Estimates, from a fitted model

For each compound: ML-estimated thermal conductivity [W/(cm K)]; ML-estimated formation enthalpy [eV/at.]; ML-estimated characteristic Debye temperature [K]; ML-estimated shear modulus [GPa]; ML-estimated hardness H [HV]
Er0.667Gd0.5336Yb0.1334Lu0.667Si2O7: 0.038 -3.56 472 64 1000
BiCl2CuO: 0.0079 -1.02 213 21.3 130
BrInSe: 0.016 -0.82 147 10.3 90
As5In3Sb2: 0.017 -0.13 200 22.4 270
HKO2Sb3: 0.012 -0.87 196 13.5 230
niobium tin chromium carbide Nb2Sn0.8Cr0.2C: 0.17 -0.48 377 87 410
SrAg1.5Tl0.5SnSe4: 0.0035 -0.80 173 16.2 160
beryllium zinc selenide Be0.7Zn0.3Se: 0.12 -0.91 375 43.8 350
Ir0.67S1.3O0.7: 0.13 -0.57 320 63 1000
magnesium iridium fluoride MgIrF6: 0.030 -2.44 289 22.7 450
BLiS3Zn (space group #174): 0.027 -0.96 344 22.7 330
CoScSb: 0.046 -0.75 343 59 728
AgPSe2: 0.0076 -0.14 179 14.4 120
Se0.95O0.05: 0.010 0.00 150 8.7 75
calcium cesium antimonide CaCsSb: 0.012 -0.95 154 9.9 150
KBr0.97Cl0.03: 0.030 -2.05 171 7.7 7.1
Cd0.97Zn0.03Te: 0.035 -0.51 161 14.4 66
As2Pr2Rb2S9: 0.009 -1.24 208 12.4 160
barium gallium antimonide Ba3GaSb3: 0.009 -1.03 182 18.3 220
Hf1.12Rh0.784Te0.196Sb0.9: 0.040 -0.89 248 57 728
Cl4NO3Rb3Sr (space group #62): 0.0066 -1.86 180 8.0 54
Cs9La2Bi2I12Br9: 0.0023 -1.57 107 6.1 58
Fe1.03Mg0.97SiO4: 0.033 -2.71 623 68 900
BaFO3PbY (space group #129): 0.014 -3.02 279 32.8 410
As4CdSi2Zn: 0.046 -0.23 309 38.0 744
Ba4ErB3O10: 0.016 -3.22 336 34.8 519
chromium copper tin sulfide Cr1.31CuSn0.69S4: 0.014 -0.71 311 35.8 390
Cu0.88Ag0.1In0.96Al0.04Te2: 0.023 -0.33 192 19.1 190
hafnium zirconium scandium oxide HfZrSc2O7: 0.020 -3.82 580 100 1400
manganese cadmium telluride Mn0.4Cd0.6Te: 0.015 -0.50 157 13.2 90
barium praseodymium oxide BaPr12O19: 0.020 -3.69 357 51 723
scandium copper sulfide Sc4Cu12S13: 0.016 -0.97 325 36.7 280